Estimates for ideal, clean interfaces

As<sub>2</sub>Te<sub>3</sub> (100) (C2/m) with a Tc (10-11) (P6<sub>3</sub>/mmc) overlayer by ML-estimated r²SCAN+rVV10 (remark: this method failed a lab check: work of separation) → work of separation 2.82 J/m²
PbTiO<sub>3</sub> (100) (Pm-3m) with an AgI (110) (F-43m) overlayer by ML-estimated r²SCAN+rVV10 → work of separation 0.4 J/m²
Pr<sub>2</sub>O<sub>2</sub>Te (103) (I4/mmm) with a PrBr<sub>3</sub> (10-10) (P6<sub>3</sub>/m) overlayer by ML-estimated r²SCAN+rVV10 → work of separation 0.39 J/m²
La<sub>2</sub>O<sub>3</sub> (0001) (P-3m1) with a Rh (110) (Fm-3m) overlayer by ML-estimated r²SCAN+rVV10 (remark: this method failed a lab check: work of separation) → work of separation 1.51 J/m²
Sc (0001)/NbB (010) by ML-estimated r²SCAN+rVV10 (remark: this method has passed no lab check, and failed one on pairs that react) → work of separation 3.85 J/m²
Ga<sub>2</sub>AsP (112) (P-4m2) [zincblende (110)] with a FeCo (110) (Pm-3m) overlayer by ML-estimated r²SCAN+rVV10 (remark: this method failed a lab check: work of separation) → work of separation 2.5 J/m²
Pnma Ir2Si(100) on Fm-3m Co2FeAl(100) by ML-estimated r²SCAN+rVV10 → work of separation 4.19 J/m²
HoTl (111) (Pm-3m) with an YPt<sub>2</sub> (111) (Fd-3m) overlayer by ML-estimated r²SCAN+rVV10 → work of separation 3.55 J/m²
RhSi (100) (P2<sub>1</sub>3) with a Ti (0001) (P6<sub>3</sub>/mmc) overlayer by ML-estimated r²SCAN+rVV10 → work of separation 4.34 J/m²
MgPSe<sub>3</sub> (0001) (R-3) with a Li<sub>2</sub>S (111) (Fm-3m) overlayer by ML-estimated r²SCAN+rVV10 → work of separation 0.25 J/m²
PrHg (111) (Pm-3m) with a TaTe<sub>2</sub> (20-1) (C2/m) overlayer by ML-estimated r²SCAN+rVV10 → work of separation 1.43 J/m²
I-4m2 KGa3(112) on Pnnm CaCl2(110) by ML-estimated r²SCAN+rVV10 → work of separation 0.49 J/m²
V (100) (Im-3m) with a Ta<sub>2</sub>C (01-11) (P-3m1) overlayer by ML-estimated r²SCAN+rVV10 → work of separation 4.65 J/m²
RuO<sub>2</sub> (101) (P4<sub>2</sub>/mnm) with a TiAl<sub>3</sub> (101) (I4/mmm) overlayer by ML-estimated r²SCAN+rVV10 → work of separation 4.5 J/m²
Pm-3m CoAl(100) on R-3m CuGaO2(01-12) by ML-estimated r²SCAN+rVV10 (remark: this method failed a lab check: work of separation) → work of separation 2.31 J/m²
Pmmn RuB2(100) on Fm-3m DyH2(110) by ML-estimated r²SCAN+rVV10 → work of separation 2.19 J/m²
ZnV<sub>2</sub>O<sub>6</sub> (201) (C2/m) with a BiGaO<sub>3</sub> (001) (Pcca) overlayer by ML-estimated r²SCAN+rVV10 → work of separation 0.88 J/m²
SrZnO<sub>2</sub> (001) (Pnma) with a Bi<sub>2</sub>O<sub>2</sub>Te (112) (I4/mmm) overlayer by ML-estimated r²SCAN+rVV10 → work of separation 1.34 J/m²
ZnSe (110) (F-43m) with a NbIr (110) (P4/mmm) overlayer by ML-estimated r²SCAN+rVV10 (remark: this method failed a lab check: work of separation) → work of separation 2 J/m²
PbBrF (001) (P4/nmm) with a PtP<sub>2</sub> (100) (Pa-3) overlayer by ML-estimated r²SCAN+rVV10 → work of separation 0.64 J/m²
SiTe<sub>2</sub> (0001) (P-3m1) with a TiSe (10-10) (P6<sub>3</sub>/mmc) overlayer by ML-estimated r²SCAN+rVV10 → work of separation 0.76 J/m²
TiRe (100) (Pm-3m) with a Sb (0001) (R-3m) overlayer by ML-estimated r²SCAN+rVV10 → work of separation 2.67 J/m²
WS<sub>2</sub> (0001) (P6<sub>3</sub>/mmc) with a PdCoO<sub>2</sub> (01-12) (R-3m) overlayer by ML-estimated r²SCAN+rVV10 (remark: this method failed a lab check: work of separation) → work of separation 0.55 J/m²
Sr<sub>2</sub>Sn (001) (Pnma) with a TiIr<sub>3</sub> (100) (Pm-3m) overlayer by ML-estimated r²SCAN+rVV10 (remark: this method failed a lab check: work of separation) → work of separation 2.73 J/m²
CuRhO<sub>2</sub> (10-14) (R-3m) with a HoTl (110) (Pm-3m) overlayer by ML-estimated r²SCAN+rVV10 (remark: this method failed a lab check: work of separation) → work of separation 3.62 J/m²
AgInSe<sub>2</sub> (101) (I-42d) with a SnO<sub>2</sub> (110) (P4<sub>2</sub>/mnm) overlayer by ML-estimated r²SCAN+rVV10 → work of separation 1.09 J/m²
Fm-3m Al(100) on R-3m NaRhO2(10-14) by ML-estimated r²SCAN+rVV10 (remark: this method failed a lab check: work of separation) → work of separation 2.24 J/m²
NaYS<sub>2</sub> (10-14) (R-3m) with a SrTiN<sub>2</sub> (001) (P4/nmm) overlayer by ML-estimated r²SCAN+rVV10 → work of separation 1.41 J/m²
LaSF (001) (P4/nmm) with a BaPdS<sub>2</sub> (010) (Cmcm) overlayer by ML-estimated r²SCAN+rVV10 → work of separation 0.42 J/m²
Cmcm ZrSi(010) on P4mm PbTiO3(210) by ML-estimated r²SCAN+rVV10 (remark: this method failed a lab check: work of separation) → work of separation 1.46 J/m²
P-3m1 TiSe2(0001) on R-3c NdAlO3(0001) by ML-estimated r²SCAN+rVV10 (remark: this method failed a lab check: work of separation) → work of separation 0.43 J/m²
LaN (100) (Fm-3m) with a LiZnN (110) (F-43m) overlayer by ML-estimated r²SCAN+rVV10 → work of separation 1.21 J/m²